Surrogate-model predictions

GaAs, nitrogen-fluorine pair (N_{As}–F_{i}) | surrogate HSE06 | binding energy (positive if they attract) (N_As(0) + F_i(-1) → N_As–F_i(-1)): 0.34 eV